# Properties predicted by machine learning for materials that may not exist (not simulated directly)

Rb2O (space group No. 164) was studied in ML-HSE06+D3, where its predicted least direct gap equals 2.89 eV.
Within ML-r²SCAN+U+rVV10, MnRb2H6 (space group No. 225) is found to have a Curie Weiss temperature of 2 K.
Within ML-r²SCAN shifted to the HSE06 gap, LiCa2TcN4 (space group Pmn21) is found to have a birefringence at long wavelengths of 0.055.
Zn4TeS3 (space group I-42m) was studied in ML-r²SCAN+rVV10, where its Young's modulus equals 84 GPa.